Properties predicted by machine learning (not calculations).

compound	functional	remark	n-type SBH [eV]
Fm-3m Ni(111) on F-43m TiPtGe(110)	ML-r2SCAN+rVV10 with HSE06 band edges	this method failed a lab check	0.96
cubic NdSe(100)/tetragonal CuAlS₂(110) contact	ML-r2SCAN+rVV10 with HSE06 band edges	this method failed a lab check; 4f levels left out	1.17
Pm-3m LaZn(111) on Cm InGa3N4(010) [wurtzite (11-20)]	ML-r2SCAN+rVV10 with HSE06 band edges	this method failed a lab check	0.41
cubic V₃Sb(110)/orthorhombic Cs₂P₃(111) contact, fit 2	ML-r2SCAN+rVV10 with HSE06 band edges	this method failed a lab check	0.53
orthorhombic Ga(001)/cubic AlP(110) contact	ML-r2SCAN+rVV10 with HSE06 band edges	this method failed a lab check	0.84
cubic TaC(100)/trigonal SrSb₂O₆(10-11) contact	ML-r2SCAN+rVV10 with HSE06 band edges	this method failed a lab check	0.67
cubic NbN(100)/orthorhombic SrBi₂Ta₂O₉(100) contact	ML-r2SCAN+rVV10 with HSE06 band edges	this method failed a lab check	0.69
Pm-3m FeNi3(100) on Pnma CaTiO3(010)	ML-r2SCAN+rVV10 with HSE06 band edges	this method failed a lab check	0.55
cubic ZrMo₂(110)/orthorhombic Pb₃O₄(100) contact	ML-r2SCAN+rVV10 with HSE06 band edges	this method failed a lab check	-0.05
Cmmm BiTi8O7(010) on Fddd Sc2Te3(001)	ML-r2SCAN+rVV10 with HSE06 band edges	this method failed a lab check	0.13
cubic RuAl(100)/monoclinic Ta₂O₅(100) contact, fit 2	ML-r2SCAN+rVV10 with HSE06 band edges	this method failed a lab check	1.09
hexagonal PtSb(10-11)/cubic CdTe(110) contact	ML-r2SCAN+rVV10 with HSE06 band edges	this method failed a lab check	0.46
TiSi₂(111) [Fddd]/cubic SrO(100) contact	ML-r2SCAN+rVV10 with HSE06 band edges	this method failed a lab check	1.58
cubic Pt(111)/trigonal CaMg₂As₂(0001) contact	ML-r2SCAN+rVV10 with HSE06 band edges	this method failed a lab check	0.97
tetragonal TaO₂(110)/TlGaSe₂(0001) [P6₃/mmc] contact	ML-r2SCAN+rVV10 with HSE06 band edges	this method failed a lab check	0.08
cubic LaB₆(111)/cubic PbPo(100) contact	ML-r2SCAN+rVV10 with HSE06 band edges	this method failed a lab check	-0.41
P6/mmm TaB2(10-12) on Pna21 MgSiN2(010)	ML-r2SCAN+rVV10 with HSE06 band edges	this method failed a lab check	2.68
cubic Nb₃Au(100)/tetragonal AlInAs₂(100) [zincblende (110)] contact	ML-r2SCAN+rVV10 with HSE06 band edges	this method failed a lab check	0.57
cubic Au(111)/monoclinic ScTaO₄(010) contact	ML-r2SCAN+rVV10 with HSE06 band edges	this method failed a lab check	2.47
trigonal Ta₂C(0001)/monoclinic ScTaO₄(11-1) contact	ML-r2SCAN+rVV10 with HSE06 band edges	this method failed a lab check	1.34
monoclinic Ir₄Si₅(001)/hexagonal GaN(10-10) contact	ML-r2SCAN+rVV10 with HSE06 band edges	this method failed a lab check	0.95
tetragonal Y₂BiO₂(001)/monoclinic AlNbO₄(110) contact	ML-r2SCAN+rVV10 with HSE06 band edges	this method failed a lab check	0.39
orthorhombic AuSn₄(010)/Al₄CS₄(110) [Cmc2₁] contact	ML-r2SCAN+rVV10 with HSE06 band edges	this method failed a lab check	1.57
hexagonal TaS₂(0001)/cubic AlSb(110) contact	ML-r2SCAN+rVV10 with HSE06 band edges	this method failed a lab check	1.01
cubic TiC(100)/tetragonal AgAlTe₂(101) contact	ML-r2SCAN+rVV10 with HSE06 band edges	this method failed a lab check	1.46
cubic Nb(111)/orthorhombic SrZrO₃(001) contact	ML-r2SCAN+rVV10 with HSE06 band edges	this method failed a lab check	0.94
P63/mmc Ru(0001) on Pmc21 AlInN2(010) [wurtzite (10-10)]	ML-r2SCAN+rVV10 with HSE06 band edges	this method failed a lab check	0.65
tetragonal NbAs(001)/orthorhombic InI(010) contact	ML-r2SCAN+rVV10 with HSE06 band edges	this method failed a lab check	0.63
orthorhombic V₂C(010)/cubic CdSe(110) contact	ML-r2SCAN+rVV10 with HSE06 band edges	this method failed a lab check	-0.24
TaN(11-20) [P-62m]/trigonal CaMg₂N₂(0001) contact	ML-r2SCAN+rVV10 with HSE06 band edges	this method failed a lab check	2.79
R-3m B13C2(01-15) on Fm-3m LiF(100)	ML-r2SCAN+rVV10 with HSE06 band edges	this method failed a lab check	5.23
I4/mmm SrGa4(112) on P-4m2 AlInAs2(100) [zincblende (110)]	ML-r2SCAN+rVV10 with HSE06 band edges	this method failed a lab check	0.66